Estimates, from a fitted model

# ML-estimated bulk modulus [GPa]
Mg₀.₉₉Mn₀.₀₁O₂H₂ = 40.8
RbV2I3O13 = 31.9
H₅IO₅ = 19.3
Fe₃Ir = 176
GdCl₂ = 32.3
S₃Se₁₃Sr₃Tl₆Zn₄ = 31.9
Cs5Ca3ZnF13 = 40.1
YAl₃B₄S₁₂ = 52
Bi₁₄SO₂₄ = 57
VSb₃S₆ = 31.7
Zr₀.₁₈Ta₀.₈₂ = 168
In₀.₂Ga₀.₈P = 82
PrClS = 66
Fe₁.₆Ni₁.₄P = 182
Ba₄Mn₃P₄O₂₀ = 79
K₀.₅₃Rb₀.₄₇Cl = 17.3